Machine-learning estimates, not calculations

We ran ML-estimated hybrid DFT (HSE06) on substitutional Cl on the O site neighboring a N interstitial defect (Cl_O–N_i) in alpha-Al2O3 and found that its binding energy of the complex for Cl_O¹⁻ + N_i¹⁻ → (Cl_O-N_i)²⁻ (energy cost of separating the pair) is 0.45 eV.
We ran estimated hybrid DFT (HSE06) on substitutional Ga on the N site neighboring a Mn interstitial defect (Ga_N–Mn_i) in β-Si3N4 and found that its binding energy of the complex for Ga_N⁰ + Mn_i⁰ → (Ga_N-Mn_i)⁰ (energy cost of separating the pair) is 1.5 eV.
We ran ML-hybrid DFT (HSE06) on substitutional Lu on the Hf site neighboring a Ni interstitial defect (Lu_Hf–Ni_i) in ferroelectric orthorhombic HfO2 and found that its binding energy of the complex for EF = Ev + Eg/2 (energy cost of separating the pair) is 0.36 eV.
When Co migration by the interstitial mechanism in GeO2 [P3121] (α-quartz, charge 0) is calculated with ML-predicted hybrid DFT (HSE06), the migration barrier is 0.36 eV.
When F-vacancy-assisted migration of F-site N in fluorite-type CaF2 (-1 charge state) is calculated with ML-predicted hybrid DFT (HSE06), the migration barrier is 1.42 eV.
We ran ML-estimated hybrid DFT (HSE06) on Cl on Si's site next to P on C's site in 4H-SiC [P63mc] and found that its binding energy of the complex for Cl_Si²⁺ + P_C¹⁺ → (Cl_Si-P_C)³⁺ (energy cost of separating the pair) is -0.44 eV.
We ran estimated hybrid DFT (HSE06) on substitutional Al on the Ga site neighboring a N interstitial defect (Al_Ga–N_i) in zinc blende GaAs [F-43m, No. 216] and found that its binding energy of the complex for neutral defects (energy cost of separating the pair) is 0.33 eV.
When substitutional Ga on the Zr site neighboring substitutional Mn on the Zr site (Ga_Zr–Mn_Zr) in m-ZrO2 is calculated with surrogate hybrid DFT (HSE06), the binding energy of the complex for Ga_Zr¹⁻ + Mn_Zr⁰ → (Ga_Zr-Mn_Zr)¹⁻ (energy cost of separating the pair) is 0.19 eV.
We ran surrogate hybrid DFT (HSE06) on K on Si's site next to interstitial F in α-quartz SiO2 [P3221] and found that its binding energy of the complex for K_Si¹⁻ + F_i¹⁻ → (K_Si-F_i)²⁻ (energy cost of separating the pair) is 1.39 eV.
When an O vacancy neighboring a Be interstitial defect (V_O–Be_i) in ordered Hf0.5Zr0.5O2 [Pc, No. 7] (ordered mixed crystal) is calculated with surrogate hybrid DFT (HSE06) (remark: shallow levels aren't counted), the (4+/2+) CTL above the VBM is 3.01 eV.
When substitutional Ga on the O site neighboring a Cr interstitial defect (Ga_O–Cr_i) in MgO [Fm-3m, No. 225] is calculated with ML-hybrid DFT (HSE06), the binding energy of the complex for Ga_O³⁺ + Cr_i³⁺ → (Ga_O-Cr_i)⁶⁺ (energy cost of separating the pair) is -1.78 eV.
We ran ML-estimated hybrid DFT (HSE06) on substitutional Ta on the Y site neighboring substitutional Zn on the Y site (Ta_Y–Zn_Y) in C-type Y2O3 (remark: shallow levels aren't counted) and found that its (0/1−) CTL below the CBM is 0.94 eV.